Machine-learning estimates, not calculations

Crystal, Functional, Remark, Separation work [J/m2]
tetragonal V₃B₂(110)/tetragonal AgLaOS(102) interface, estimated r2SCAN+rVV10, this method failed a lab check: work of separation, 2.69
cubic Ir(110)/rhombohedral NaYS₂(0001) interface, estimated r2SCAN+rVV10, this method failed a lab check: work of separation, 0.89
rutile-type IrO₂(100)/B2 YbIn(110) interface, estimated r2SCAN+rVV10, -, 3.67
trigonal HfTe₂(0001)/B1 CdO(100) interface, estimated r2SCAN+rVV10, this method failed a lab check: work of separation, 0.51